{"formula": "weberite-type Na2ZnAlF7", "xc": "ML-r2SCAN", "first-order pressure coefficient of the electronic gap [meV/GPa]": 32}
{"formula": "Ca3BiO3Cl3", "sg": "No. 62", "xc": "ML-r2SCAN", "first-order pressure coefficient of the electronic gap [meV/GPa]": -55}